Surrogate-model predictions for materials that may not exist.

At the ML-r2SCAN+rVV10 level, KSeO2Br (Pmmn, #59) shows an electron effective mass of 0.52 m_e.
According to ML-r2SCAN+rVV10, palladium(111)/1L-α-In2Se3 (octahedral indium down) has a unrelaxed work of separation of 1.64 J/m².
According to ML-r2SCAN meta-GGA, NaCa2ReO6 (Fm-3m, #225) has a hole mass of 3.17 m_e.
According to ML-r2SCAN meta-GGA, BeCN2 (Fddd) (remark: without LO-TO splitting) has a highest zone-center phonon of 2020 cm-1.
According to ML-HSE06 hybrid DFT, the (14-50) surface of Ac6MoO12 (R-3) (from the bulk band edges) has an ionization potential of 5.52 eV.
At the ML-r2SCAN with HSE06 band edges level, C_O in CaAs2O6 (P-31m, #162) (remark: further charges may be stable) shows a transition level above valence band (0/-1) of 4.16 eV.
At the ML-r2SCAN+rVV10 level, zirconium dihydride (112) on a red lead (110) substrate (remark: this method failed a lab check) shows a work of separation of 2.32 J/m².
At the ML-r2SCAN meta-GGA level, Cs4PrW6O18F7 (C2) shows an electronic permittivity by r2SCAN of 2.98.
At the ML-r2SCAN meta-GGA level, LaYAu2Ga2 (P-3m1, #164) shows a predicted band gap of 0.00 eV.
At the ML model of a dielectric-dependent hybrid+SOC level, β-Al1.25In0.25Ga0.5O3/β-(AlxGa1−x)2O3 (x = 0.75), coherently strained to (−201)-oriented β-Al1.5In0.25Ga0.25O3 (remark: this method failed a lab check) shows an electron barrier from the first layer into the second of 0.48 eV.
According to ML-r2SCAN+rVV10, double-layer PbAs2Te4 (remark: this method failed a lab check) has a work of separation of 0.342 J/m².
At the ML-r2SCAN meta-GGA level, a neutral Zn vacancy in Ti3Zn (Pmmn) (Zn-rich) shows a formation energy of 2.80 eV.
At the ML-HSE06 hybrid DFT level, K2CuCl4 (Cmce, #64) shows an electronic permittivity of 2.90.
At the ML-r2SCAN meta-GGA level, CuS on Si(001), with segregated Ba shows an interface energy of -0.09 J/m².
At the ML-r2SCAN meta-GGA level, Sc3ZnSr3 (Cmcm, #63) shows a resistivity at 300 K of 119 μΩ cm.
According to ML-HSE06 hybrid DFT, Zn_i in Ca3MgZn6P8 (P1, #1) (remark: further charges may be stable) has a transition level above valence band (+1/0) of 0.67 eV.
At the ML-r2SCAN+rVV10 level, the (10-1) surface of CsY3Se2I6 (P-1) shows a surface energy of 0.20 J/m2.
At the ML-r2SCAN+rVV10 level, indium silicon hafnium tin oxide glass (Si/(In+Si+Hf+Sn) = 0.34, Hf/(In+Si+Hf+Sn) = 0.18, Sn/(In+Si+Hf+Sn) = 0.1) (remark: a learned potential made the glass) shows a Young's modulus of 99 GPa.
According to ML-r2SCAN+rVV10, Sn2Ge4Te7(0001) (R-3m, #166) has a work function of 5.06 eV.
At the ML-r2SCAN meta-GGA level, Sc2Bi4N5O(1 1 1) (C2/m, #12) shows a surface energy of 0.34 J/m2.
At the ML-r2SCAN meta-GGA level, ordered Rb0.5Na0.5Br(0 1 1) (Cmcm, #63) shows an ionization potential of 6.10 eV.
At the ML-r2SCAN meta-GGA level, Zr3AuMo (P2/m, #10) shows a shear modulus of 45.2 GPa.
According to ML-r2SCAN meta-GGA, amorphous Si50Na46Ti4 oxide (remark: a learned potential made the glass) has a predicted gap with tail states of 3.48 eV.
According to ML-HSE06 hybrid DFT, N vacancy in As4ON6 (Pnnm) (remark: further charges may be stable) has a transition level above valence band (0/-1) of 2.07 eV.